Within ML-DFT-r2SCAN, a neutral oxygen vacancy defect (VO) in C₈H₁₆N₂O₂ (P2₁/c, #14) (at the O-rich extreme) is found to have a formation enthalpy of 3.32 eV.
Within ML-DFT-r2SCAN, a neutral phosphorus vacancy defect (VP) in ordered In₀.₇₅Al₀.₂₅P (P-43m, #215) (at the P-rich extreme) is found to have a formation enthalpy of 3.40 eV.
A neutral oxygen vacancy defect (VO) in Ga₄SiO₈ (C2/m, #12) (at the O-rich extreme) was studied in ML-DFT-HSE06, where its formation enthalpy equals 4.06 eV.
A neutral magnesium vacancy defect (VMg) in spinel magnesium thioaluminate (at the Mg-rich extreme) was studied in ML-DFT-r2SCAN, where its formation enthalpy equals 6.06 eV.
A neutral iridium vacancy defect (VIr) in Ir₄La₅ (I4/mmm, #139) (at the Ir-rich extreme) was studied in ML-DFT-r2SCAN, where its formation enthalpy equals 1.06 eV.
Within ML-DFT-r2SCAN, a neutral phosphorus vacancy defect (VP) in ordered AlAs₀.₅P₀.₅ (P-4m2, #115) (at the P-rich extreme) is found to have a formation enthalpy of 4.64 eV.
A neutral lithium vacancy defect (VLi) in LiGeBS₄ (I-4, #82) (at the Li-rich extreme) was studied in ML-r²SCAN+rVV10, where its formation enthalpy equals 3.75 eV.
A neutral silicon vacancy defect (VSi) in Ti₃Ni₂Si₄ (Cmcm, #63) (at the Si-rich extreme) was studied in ML-DFT-r2SCAN, where its formation enthalpy equals 1.74 eV.
Within ML-DFT-r2SCAN, a neutral La vacancy in LaTa2NbN6 (P212121) (La-rich) is found to have a formation enthalpy of 8.39 eV.
A neutral magnesium vacancy defect (VMg) in MgZn₂CdTe₄ (Pm, #6) (at the Mg-rich extreme) was studied in ML-r²SCAN+rVV10, where its formation enthalpy equals 3.60 eV.
Within ML-DFT-r2SCAN, a neutral palladium vacancy defect (VPd) in Mg₃Pd₃Ni₂ (P-62m, #189) (at the Pd-rich extreme) is found to have a formation enthalpy of 1.28 eV.
Within ML-DFT-r2SCAN, a neutral platinum vacancy defect (VPt) in Ca₂Pt₃Ga₅ (Ibam, #72) (at the Pt-rich extreme) is found to have a formation enthalpy of 2.00 eV.
A neutral nickel vacancy defect (VNi) in SrNi₅As₃ (Cmcm, #63) (at the Ni-rich extreme) was studied in ML-DFT-r2SCAN, where its formation enthalpy equals 0.46 eV.
A neutral Al vacancy in Y2Mg2Sc3Al5Zn3O20 (C2/m) (Al-rich) was studied in ML-DFT-r2SCAN, where its formation enthalpy equals 11.49 eV.
Within ML-r²SCAN+rVV10, a neutral S vacancy in Tl2PbHfS4 (C2/c) (S-rich) is found to have a formation enthalpy of 3.02 eV.
A neutral O vacancy in NiSbAsO6 (P-31c) (O-rich) was studied in ML-DFT-r2SCAN, where its formation enthalpy equals 3.70 eV.
Within ML-r²SCAN+rVV10, a neutral Cu vacancy in Ti3Cu3Sb4 (Cmcm) (Cu-rich) is found to have a formation enthalpy of 0.28 eV.
A neutral carbon vacancy defect (VC) in Ho₂Cr₂Co₃C₄ (R-3m, #166) (at the C-rich extreme) was studied in ML-DFT-r2SCAN, where its formation enthalpy equals 1.22 eV.
A neutral oxygen vacancy defect (VO) in FeZn₂Al₃O₈ (R-3m, #166) (at the O-rich extreme) was studied in ML-DFT-r2SCAN, where its formation enthalpy equals 5.43 eV.
Within ML-DFT-r2SCAN, a neutral V vacancy in Fe2VAl (F-43m) (V-rich) is found to have a formation enthalpy of 2.48 eV.
A neutral oxygen vacancy defect (VO) in Ba₈CaLu₂O₁₃ (R3, #146) (at the O-rich extreme) was studied in ML-DFT-r2SCAN, where its formation enthalpy equals 0.45 eV.
Within ML-DFT-r2SCAN, a neutral cobalt vacancy defect (VCo) in SrMgCo(PO₄)₂ (P-1, #2) (at the Co-rich extreme) is found to have a formation enthalpy of 4.32 eV.
Within ML-DFT-r2SCAN, a neutral copper vacancy defect (VCu) in Cu₂CdSiTe₄ (I-42m, #121) (at the Cu-rich extreme) is found to have a formation enthalpy of 0.06 eV.
A neutral germanium vacancy defect (VGe) in ZrGe₂O₆ (P4₂/mnm, #136) (at the Ge-rich extreme) was studied in ML-r²SCAN+rVV10, where its formation enthalpy equals 10.38 eV.
A neutral In vacancy in In3GaSb4 (P-43m) (In-rich) was studied in ML-r²SCAN+rVV10, where its formation enthalpy equals 2.39 eV.
Within ML-r²SCAN+rVV10, a neutral Cl vacancy in H8C3SeNCl2 (P-1) (Cl-rich) is found to have a formation enthalpy of 2.45 eV.
Within ML-r²SCAN+rVV10, a neutral gallium vacancy defect (VGa) in Y₄Ga₂Te (I-42d, #122) (at the Ga-rich extreme) is found to have a formation enthalpy of 2.57 eV.
Within ML-DFT-r2SCAN, a neutral Ca vacancy in Ca3MgCu3 (P21/m) (Ca-rich) is found to have a formation enthalpy of 1.64 eV.
Within ML-r²SCAN+rVV10, a neutral sulfur vacancy defect (VS) in Ag₂ZnPbS₄ (I-4, #82) (at the S-rich extreme) is found to have a formation enthalpy of 1.12 eV.
Within ML-DFT-r2SCAN, a neutral sulfur vacancy defect (VS) in ErSF (P4/nmm, #129) (at the S-rich extreme) is found to have a formation enthalpy of 3.90 eV.
A neutral nitrogen vacancy defect (VN) in Ni₈Ga₄N (P4/mmm, #123) (at the N-rich extreme) was studied in ML-DFT-r2SCAN, where its formation enthalpy equals 0.31 eV.
A neutral tellurium vacancy defect (VTe) in BiIn₃Te₆ (C2/m, #12) (at the Te-rich extreme) was studied in ML-r²SCAN+rVV10, where its formation enthalpy equals 1.33 eV.